A fitted model's guesses (not calculations).

ML-r²SCAN predicts that monoclinic Cr3CuAs4 (P2/m, #10) has a bulk modulus B of 96 GPa. ML-r²SCAN gives tetragonal LiMo9S12 (I41md, #109) a bulk modulus B of 69 GPa. ML-r²SCAN+rVV10 gives tetragonal Ni3Si (I4/mcm, #140) a bulk modulus B of 238 GPa. ML-r²SCAN gives PdAgAl2 (Fm-3m) a bulk modulus B of 141 GPa. ML-r²SCAN predicts that monoclinic Cs3AlGe2O7 (C2/c, #15) has a bulk modulus B of 35.2 GPa. ML-r²SCAN predicts that hexagonal Gd3Tl9O16 (P-6, #174) has a bulk modulus B of 106 GPa. ML-r²SCAN+U predicts that orthorhombic LaCrO3 (Imma, #74) has a bulk modulus B of 189 GPa. ML-r²SCAN predicts that monoclinic Pb2TiRuO6 (C2/m, #12) has a bulk modulus B of 167 GPa. ML-r²SCAN+rVV10 predicts that monoclinic C12H8O4Pb (C2/c, #15) has a bulk modulus B of 20.6 GPa. ML-r²SCAN gives orthorhombic Cs6Ti4RuBr2O10 (Pmmn, #59) a bulk modulus B of 35.8 GPa. ML-r²SCAN+rVV10 gives monoclinic BOF (Cm, #8) a bulk modulus B of 20.5 GPa. ML-r²SCAN predicts that ZnGeC (P21/c) has a bulk modulus B of 89 GPa.